Machine-learning estimates for materials that may not exist (not simulated directly)

Within ML-HSE06, NaSr2Y2Si2O8(AsO4) (P21/m) is found to have a predicted VBM–CBM gap of 5.6 eV.

rhombohedral LaLuSi2Se6 (R3, No. 146) was studied in ML-DD-r2SCANH, where its predicted VBM–CBM gap equals 3.2 eV.

hexagonal potassium magnesium hydride (KMgH3) (P-6, No. 174) was studied in ML-DD-RSH-CAM with spin-orbit coupling, where its predicted VBM–CBM gap equals 5.6 eV.

Within ML-HSE06, tetragonal krypton dichloride (KrCl2) (P4_2/mnm, No. 136) is found to have a predicted VBM–CBM gap of 3.2 eV.

Within ML-HSE06, monoclinic K3GdSc2O6 (C2/m, No. 12) is found to have a predicted VBM–CBM gap of 5.3 eV.

cubic MgZrRhAl (F-43m, No. 216) was studied in ML-HSE06, where its predicted VBM–CBM gap equals 1.2 eV.

Within ML-HSE06, CsSbCl4 (Pbcm) is found to have a predicted VBM–CBM gap of 4.3 eV.

Within ML-HSE06, triclinic CoMnAs2O7 (P1, No. 1) is found to have a predicted VBM–CBM gap of 3.2 eV.

monoclinic C12H15NSe2 (P2_1, No. 4) was studied in ML-HSE06, where its predicted VBM–CBM gap equals 3.4 eV.

Within ML-HSE06, Li3Er(SO4)3 (Pc) (remark: 4f levels left out) is found to have a predicted VBM–CBM gap of 7.9 eV.

Within ML-HSE06, CaMn2Co2S3O16 (P-6) is found to have a predicted VBM–CBM gap of 2.6 eV.

trigonal ordered K1.5Na0.5OsO4 (P-3m1, No. 164) was studied in ML-G0W0 with spin-orbit coupling, where its predicted VBM–CBM gap equals 3.3 eV.

Within ML-HSE06, trigonal Sb2As4Se3O6 (P3, No. 143) is found to have a predicted VBM–CBM gap of 2.6 eV.

Within ML-HSE06, orthorhombic Ge27CrY8Te36 (Amm2, No. 38) is found to have a predicted VBM–CBM gap of 0.2 eV.

EuTiO3 (I4/mcm) was studied in ML-HSE06, where its predicted VBM–CBM gap equals 0.8 eV.

tetragonal Si8H24Cl4N2Pd (P4_2/mnm, No. 136) was studied in ML-HSE06, where its predicted VBM–CBM gap equals 3.5 eV.

rhombohedral Cs2RbSc3F12 (R-3m, No. 166) was studied in ML-HSE06, where its predicted VBM–CBM gap equals 8.6 eV.

monoclinic Sr6Ta2In3SbO18 (Cc, No. 9) was studied in ML-HSE06, where its predicted VBM–CBM gap equals 4.8 eV.

Within ML-HSE06, LaNb3O8 (Pmma) is found to have a predicted VBM–CBM gap of 0.1 eV.

Within ML-HSE06, monoclinic Cs2Li2CeSe4 (C2/m, No. 12) is found to have a predicted VBM–CBM gap of 1.8 eV.

Within ML-HSE06, tetragonal ordered MgTe0.2Se0.8 (I4/mmm, No. 139) is found to have a predicted VBM–CBM gap of 2.0 eV.

Within ML-HSE06, Cs2RbTl2Cl9 (P-3m1) is found to have a predicted VBM–CBM gap of 2.6 eV.

K3RbTe3SF20 (R3m) was studied in ML-HSE06, where its predicted VBM–CBM gap equals 5.6 eV.

Within ML-HSE06, tetragonal Ta2OsH2 (P-42_1m, No. 113) is found to have a predicted VBM–CBM gap of 0.0 eV.